Surrogate-model predictions

3C-SiC, vacancy of C next to interstitial K by ML-HSE06 (remark: shallow levels aren't counted) => energy of the +3/+2 transition above the valence band top 0.92 eV
anatase TiO2 in I41/amd, single Sc atom replacing Ti as a nearest neighbour of In at a site normally held by Ti by ML-predicted HSE06 => fixed-charge binding energy for In_Ti(0) + Sc_Ti(+1) → In_Ti–Sc_Ti(+1) 0.45 eV
silicon, complex of Ag on the Si site and substitutional Au on the Si sublattice by ML-predicted HSE06 => binding energy in the neutral charge state 1.72 eV
tetragonal SrTiO3 in I4/mcm, nearest-neighbor pair of an Y_Sr substitution and a Fe atom occupying a Ti site by ML-estimated HSE06 => binding energy for E_F pinned at the conduction band's bottom 0.03 eV
monoclinic HfO2 in P21/c, Ti on Hf's site next to interstitial Co by surrogate HSE06 (remark: shallow levels aren't counted) => ε(+2/+1) above the valence band maximum 2.73 eV
bixbyite In2O3, C_i interstitial beside sodium at an indium site by ML-predicted HSE06 => binding energy at E_F = the host's own trapped hole's level 2.7 eV
wurtzite AlN, interstitial C beside Te on the N site by ML-predicted HSE06 => binding energy of the pair in charge state +5 -1.29 eV
β-Ga2O3 in C2/m, nearest-neighbor pair of a Sn_Ga substitution and substitutional Na on the Ga sublattice by surrogate HSE06 => binding energy associated with Na_Ga(-1) + Sn_Ga(+1) → Na_Ga–Sn_Ga(0) 0.52 eV
wurtzite GaN, interstitial Be next to interstitial Cl by ML-estimated HSE06 => binding energy of the +2 complex 0.57 eV
α-Al2O3 in R-3c, La occupying one Al site next to Fe substituting for Al by ML-HSE06 (remark: shallow levels aren't counted) => -1/-2 thermodynamic level (from VBM) 7.37 eV
monoclinic ZrO2 in P21/c, Cu on Zr's site next to Ge on Zr's site by estimated HSE06 (remark: shallow levels aren't counted) => -3/-5 thermodynamic level (from VBM) 4.22 eV
c-BAs, substitutional La on the B site and one H atom in an interstitial position side by side by surrogate HSE06 => binding energy in the neutral charge state 0.38 eV
diamond-cubic Ge in Fd-3m, nearest-neighbor pair of a Ta atom occupying a Ge site and an Al_Ge substitution by surrogate HSE06 => binding energy evaluated at the valence band's top 0.34 eV
crystalline InGaZnO4, with Ga and Zn ordered in rows, Fe_Ga-La_Ga pair by ML-HSE06 (remark: shallow levels aren't counted) => (0/-1) level measured from the valence band maximum 2.74 eV
HfZrO4 in Pc, Y on the Zr sublattice immediately neighbouring a single Ti atom replacing Zr, an ordered alloy by surrogate HSE06 => binding energy (positive if they attract) (Ti_Zr(0) + Y_Zr(0) → Ti_Zr–Y_Zr(0)) 0.26 eV
beta-Si3N4, Sr on Si's site next to interstitial Si by surrogate HSE06 => charge-conserving binding energy for Sr_Si(-2) + Si_i(-2) → Sr_Si–Si_i(-4) -0.8 eV